# ML estimates (not simulated directly)

[ML-r2SCAN meta-GGA] Mn10Zr3Tm3 (space group P-62m, hexagonal) (remark: 4f moments left out): Curie Weiss temperature = -735 K